{"compound": "SnS monolayer/VTe2", "method": "ML-r2SCAN+rVV10 with HSE06 band edges", "remark": "this method failed a lab check", "ΦBn [eV]": 1.61}
{"compound": "AlAs1−xPx (x = 0.5625)–InxGa1−xP (x = 0.75) heterointerface, pseudomorphic on AlAs(001)", "method": "ML-HSE06 with spin–orbit coupling", "remark": "this method failed a lab check", "ΔEc (In0.75Ga0.25P relative to AlAs0.4375P0.5625) [eV]": 0.05}
{"compound": "glassy Si–Al–B–Zr–O (24.7 at.% Si, 5.6 at.% Al, 3.5 at.% B, 1 at.% Zr and 65.2 at.% O)", "method": "ML-r2SCAN+rVV10", "remark": "a learned potential made the glass", "ΔEf [eV/atom]": -2.96}
{"compound": "I4/mmm TiH2(101) on Fm-3m BaTe(100)", "method": "ML-r2SCAN+rVV10", "remark": "this method failed a lab check", "separation work [J m⁻²]": 0.61}